Surrogate-model predictions for possibly hypothetical materials (not first-principles results)

Within ML-r2SCAN+rVV10, KMo3Te3(0001) surface (No. 186) is found to have a WF of 2.75 eV.
LiNdBi(111) surface (No. 62) was studied in ML-r2SCAN+rVV10, where its WF equals 3.08 eV.
Within ML-r2SCAN, Y2OBr(20-25) surface (No. 166) is found to have a WF of 2.78 eV.
Within ML-r2SCAN, Lu3Bi2Te(01-11) surface (No. 164) is found to have a WF of 3.35 eV.